amorphous Hf44Al27Nb18Si11 oxide / ML-r2SCAN (remark: a learned potential made the glass) / static dielectric constant 14.6
amorphous SiSeS (atomic ratio Si:Se:S = 31:65:4) / ML-r2SCAN (remark: a learned potential made the glass) / static dielectric constant 5.62
amorphous S73Sn27 oxide / ML-r2SCAN (remark: a learned potential made the glass) / static dielectric constant 7.6
amorphous In–Te–O (27.7 at.% In, 10.2 at.% Te and 62 at.% O) / ML-r2SCAN (remark: a learned potential made the glass) / static dielectric constant 16.9
amorphous GaGeTe (atomic ratio Ga:Ge:Te = 22:3:75) / ML-r2SCAN (remark: a learned potential made the glass) / static dielectric constant 24.9
amorphous Zn44Y28Zr28 oxide / ML-r2SCAN (remark: a learned potential made the glass) / static dielectric constant 18.7
amorphous Te–Zr–Bi–Zn–O (21 at.% Te, 9 at.% Zr, 2.4 at.% Bi, 2.1 at.% Zn and 65.6 at.% O) / ML-r2SCAN (remark: a learned potential made the glass) / static dielectric constant 19.1
amorphous In76Ga12Si12 oxide / ML-r2SCAN (remark: a learned potential made the glass) / static dielectric constant 14.2
amorphous Sn–Pb–Hf–O (17.7 at.% Sn, 15.4 at.% Pb, 5.4 at.% Hf and 61.5 at.% O) / ML-r2SCAN (remark: a learned potential made the glass) / static dielectric constant 18.1
amorphous Sr–Ta–O–N (37.8 at.% Sr, 10.7 at.% Ta, 25.8 at.% O and 25.8 at.% N) / ML-r2SCAN (remark: a learned potential made the glass) / static dielectric constant 14.3
amorphous B–Al–Mg–O (18.1 at.% B, 13.5 at.% Al, 10.5 at.% Mg and 57.9 at.% O) / ML-r2SCAN (remark: a learned potential made the glass) / static dielectric constant 6.55
amorphous Si–Ti–O (17 at.% Si, 16.3 at.% Ti and 66.7 at.% O) / ML-r2SCAN (remark: a learned potential made the glass) / static dielectric constant 9.2